Approximate values from a learned model

Formula & Symmetry & System & Method & Remark & Result \\
\hline
tetragonal TiSbGa$_{2}$ & I4/mmm, no. 139 & - & ML-PBEsol & - & shear modulus G 44 GPa \\
hexagonal Zr & P6$_{3}$/mmc, no. 194 & Mn in dilute solid solution & ML-r²SCAN & - & ΔH$_{sol}$ (elemental solute reference) 0.4 eV \\
AlGaN$_{2}$(000-1) contacted by CoAl & - & - & ML-r²SCAN & - & interfacial energy per unit area (γ$_{int}$) 1.6 J m⁻² \\
Ca2TiGe2 & P4/mbm & Ti and Ca on each other's sites, charge: 0 & ML-r²SCAN & - & site-exchange energy for two neighboring atoms 1.6 eV \\
monoclinic Ti$_{2}$Ta$_{2}$O$_{9}$(110) slab & P2/m, no. 10 & from the bulk band edges & ML-HSE06 & - & VBM depth below vacuum 8.2 eV \\
tetragonal Ca$_{2}$Al$_{15}$CrCu$_{7}$ & I4/mmm, no. 139 & - & ML-r²SCAN & - & bulk modulus 98 GPa \\
orthorhombic CuSe$_{2}$(010)/B1 NaH(100) interface, fit 2 & - & - & ML-r2SCAN+rVV10 with HSE06 band edges & this method failed a lab check & n-type Schottky barrier 4.3 eV \\
monoclinic NbAs$_{2}$(20-1) on tetragonal Zr$_{3}$GeO$_{8}$(101) & - & - & ML-r2SCAN+rVV10 & this method failed a lab check & work of separation 1.0 J m⁻² \\
MnSn4Se5 & I4 & at 300 K & ML-r2SCAN+rVV10 & - & isotopically pure lattice thermal conductivity 1.1 W/(m·K) \\
TaO2 & P42/mnm & (100) surface & an ML model of the study of adsorption in HSE06 (starting from r2SCAN+rVV10's structures) & - & ΔE$_{ads}$(CO) at the HSE06 level -0.9 eV \\
R-3m B6O(10-11) on P42/mnm MgF2(101) & - & - & ML-r2SCAN+rVV10 & this method failed a lab check & work of separation 1.5 J m⁻² \\
rhombohedral Pb$_{2}$La$_{2}$MnW$_{2}$O$_{12}$ & R-3m, no. 166 & - & ML-r2SCAN+U & - & hole effective mass m$_{p}$* 5 m_0 \\
cubic TiC(100) on cubic InSb(110) & - & - & ML-r2SCAN+rVV10 & this method failed a lab check & work of separation 0.7 J m⁻² \\
CuS2 on GaAs(110) & - & - & ML-r²SCAN & - & interfacial energy per unit area (γ$_{int}$) 0.1 J m⁻² \\
tetragonal Ga$_{30}$HgZnSe$_{31}$ & P4mm, no. 99 & - & ML-r2SCAN+rVV10 & - & formation energy per atom -0.6 eV atom⁻¹ \\
monoclinic SrReO$_{3}$ & C2/m, no. 12 & - & ML-DD-r2SCANH with spin-orbit coupling & - & estimated energy band gap 2.2 eV \\
film of half-Heusler HoNiSb(110) on TiO$_{2}$(100) (P4$_{2}$/mnm), fit 2 & - & - & ML-r2SCAN+rVV10 with HSE06 band edges & 4f levels left out & hole barrier from HoNiSb into TiO$_{2}$ 3.0 eV \\
orthorhombic BiIn$_{2}$Te$_{3}$ & Immm, no. 71 & - & ML-r²SCAN & - & estimated energy band gap 0.0 eV \\
AlGaSb$_{2}$(110) contacted by HfPt$_{3}$ & - & - & ML-r2SCAN with HSE06 band edges & this method failed a lab check & n-type Schottky barrier 0.5 eV \\
trigonal YAlUO$_{6}$ & P-31c, no. 163 & - & ML-HSE06 & - & electronic dielectric constant 4.0 \\
β-AlGaO$_{3}$–β-Ga$_{2}$O$_{3}$ heterointerface, coherently strained to (010)-oriented β-Al$_{0.5}$Ga$_{1.5}$O$_{3}$ & - & - & an ML model of a dielectric-dependent hybrid + SOC & this method failed a lab check & electron barrier from β-AlGaO$_{3}$ into β-Ga$_{2}$O$_{3}$ -1.1 eV \\
Ta3Fe4 & Immm & (112) surface & an ML model of the study of adsorption in HSE06 (starting from r2SCAN's structures) & - & ΔE$_{ads}$(NH) at the HSE06 level -1.6 eV \\
amorphous Ta49Ti38Hf13 oxide & - & - & ML-r²SCAN & a learned potential made the glass & low-frequency dielectric constant 22 \\
CdTe(001) contacted by ZrGa & - & - & ML-r2SCAN with HSE06 band edges & this method failed a lab check & n-type Schottky barrier 0.5 eV \\